# ML estimates for materials that may not exist (not calculations)

| Compound | Space group | Case | Theory | Remark | Result |
|---|---|---|---|---|---|
| Ba3Ir on amorphous Al2O3 | - | - | ML-r2SCAN meta-GGA | a learned potential made the glass; this method failed a lab check | effective work function 3.2 eV |
| TiN(001) on MgSiN2(100) (β-NaFeO2 structure) | - | - | ML-r2SCAN+rVV10 with HSE06 band edges | - | electron barrier 2.8 eV |
| Ca2Au3ZnGa4 | P-4m2, No. 115 | - | ML-r2SCAN meta-GGA | - | estimated band gap 0.0 eV |
| LiCu3Ge2O6 (10-2) surface | P21, No. 4 | from the bulk band edges | ML-r2SCAN meta-GGA | - | ionization potential 5.1 eV |
| melt-quenched amorphous Ge–Zr–Te–O (16.7 at.% Ge, 14.7 at.% Zr, 2 at.% Te and 66.7 at.% O) | - | - | ML-r2SCAN+rVV10 | a learned potential made the glass | formation energy -2.5 eV/atom |
| AcRh2Sn2 | P4/nmm | (100) surface | ML-r2SCAN meta-GGA | - | work function 3.9 eV |
| TiSe2/single-layer Bi2Se3 contact | - | - | ML-r2SCAN+rVV10 with HSE06 band edges | this method failed a lab check | electron barrier 0.0 eV |
| Al(OH)2Cl·2H2O | C2/c, No. 15 | - | ML-r2SCAN+rVV10 | - | hole mass 13 m_e |
| SrY3HfN5 (110) surface | P21/m, No. 11 | - | ML-r2SCAN+rVV10 | - | ionization potential 3.1 eV |
| Ba2SnSbAs (10-1) surface | P21/m, No. 11 | from the bulk band edges | ML-r2SCAN+rVV10 | - | ionization potential 3.3 eV |
| FrCs2Rb6BaBr3Cl8 | P-3m1, No. 164 | - | ML-r2SCAN+rVV10 | - | hole mass 7 m_e |
| YGa2Ni2Ge3 | Cmmm, No. 65 | - | ML-r2SCAN meta-GGA | - | estimated band gap 0.0 eV |
| ordered Zr2Ta0.5Nb0.5Al (122) surface | Amm2, No. 38 | - | ML-r2SCAN meta-GGA | - | surface energy 1.9 J/m² |
| Fe3Zn3B | Pm | (210) surface | an ML model of the study of adsorption in HSE06+D4 (starting from r2SCAN's structures) | - | adsorption energy of CO by HSE06+D4 -1.7 eV |
| Sn2P3O10 | P21/m, No. 11 | - | ML-r2SCAN meta-GGA | - | estimated band gap 0.0 eV |
| La2Te | Pnma, No. 62 | - | ML-r2SCAN meta-GGA | without LO-TO splitting | top optical phonon 140 cm⁻¹ |